Estimates, from a fitted model

Columns: ML-estimated lattice thermal conductivity [W/(m K)]; ML-estimated fusion temperature [kelvins]
SrCu2P2 3.12, 1380
Al3NiNd 5.9, 1478
YbIn4P2 1.54, 945
Zr2Ru2InSb 4.47, 1827
Al3InO2 8.4, 1161
SmSb2Te 2.16, 1481
ZnSiSb2 11.3, 944
CeGe3P3 3.71, 1250